formula; symmetry; functional; remark; result
amorphous As27Nb30Se43; -; ML-r2SCAN+rVV10; a learned potential made the glass; dens. 5.3 g/cm³
(0 0 1)-oriented Y₃Co₄B₄N₃ surface; #139; an ML model of the study of adsorption in HSE06+D4 (starting from r2SCAN's structures); -; HSE06-D4 Ead of F -1.9 eV
Tl₄FeSiRu₃O₁₅; #47; ML-DFT-r2SCAN; -; incompressibility 183 GPa
Ca3PbNiO6; R-3c; ML-r2SCAN+U; -; valence-band hole effective mass 4 m₀
crystalline MoMg/a-ZrO₂; -; ML-DFT-r2SCAN; a learned potential made the glass; unrelaxed work of separation 2.8 J m⁻²
FeCrO₄; #14; ML-DFT-r2SCAN; -; estimated band gap 0.1 eV
amorphous Hf64Al19Mo17 oxide; -; ML-r2SCAN+rVV10; a learned potential made the glass; modulus of elasticity in tension 128 GPa
amorphous Ti0.8Zr0.2O2 on SiGe3; -; ML-r2SCAN with hybrid band edges; "a learned potential made the glass; this method failed a lab check"; conduction-band edge of Ti₀.₈Zr₀.₂O₂ above that of SiGe₃ 0.8 eV